Approximate values: calculated results with some random noise added.

This section concerns Zn hopping between interstitial positions in Li1 O3 Ta1 (No. 161, rhombohedral, doubly positive), whose migration barrier (within the (0 0 1) plane) in approximate r2SCAN meta-GGA is 1.59 eV.
The predicted conduction offset (film less substrate) for R-3c LaAlO3(01-12) on I4/mmm SrO2(001), using approximate r2SCAN+rVV10 with HSE06 band edges, is about -0.28 eV.
For N on C's site next to O on C's site in 4H-SiC (P63mc), we find the approximate HSE06 hybrid DFT metastable transition level above valence band (+1/0) to be 2.70 eV.
The approximate r2SCAN meta-GGA result for the segregation energy per defect of a 2-fold supercell of the molybdenum Σ3(112) grain boundary containing interstitial carbon at position 1 is -1.87 eV.
For I41md NbAs(001) on Ia-3 Ho2O3(100) (remark: this method failed a lab check: a barrier's change between two metals on one substrate; 4f levels left out), the hole barrier expected from approximate r2SCAN+rVV10 with HSE06 band edges is 3.8 eV.
Entry for N on Se's site next to a vacancy of Se in 2H-WSe2 (P63/mmc): approximate HSE06 hybrid DFT binding energy (positive if they attract) (between neutral defects) = about 0.6 eV.
The table lists the approximate HSE06 hybrid DFT binding energy (positive if they attract) (between neutral defects) for a C antisite on the Si site complexed with interstitial N in 4H-SiC (No. 186) (remark: C_Si–N_i(0) can rearrange into a lower defect; C_Si–N_i can rearrange into a lower defect; N_i can rearrange into a lower defect) as about 2.09 eV.
Approximate r2SCAN+rVV10 with HSE06 band edges | Pm-3m SrZrO3(100) on Im-3 IrP3(100) | conduction offset (film less substrate) | 2.20 eV
The predicted activation energy of diffusion for diffusion of the W_Ta-Va_Ta complex in Ta (No. 229, bcc), using approximate r2SCAN meta-GGA, is 4.52 eV.
Approximate HSE06 hybrid DFT predicts the binding energy (positive if they attract) (between neutral defects) for Be at the In position complexed with interstitial H in zinc-blende InP to be 2.4 eV.
